Surrogate-model predictions

Within ML-r²SCAN+rVV10, hexagonal Ti5Si3(10-10) grown on B2 ErMg(100) is found to have a W_sep of 2.92 J/m².
Pmc21 InGaN2(110) [wurtzite (10-10)] on Cmcm BaPdS2(010) was studied in ML-r²SCAN+rVV10, where its W_sep equals 1.58 J/m².
Within ML-r²SCAN+rVV10, rock-salt MgO(100) grown on antiperovskite K3AuO(110) is found to have a W_sep of 0.55 J/m².
cubic LuRh2(110) grown on kesterite Cu2ZnSnS4(001) was studied in ML-r²SCAN+rVV10 (remark: this method failed a lab check: work of separation), where its W_sep equals 2.56 J/m².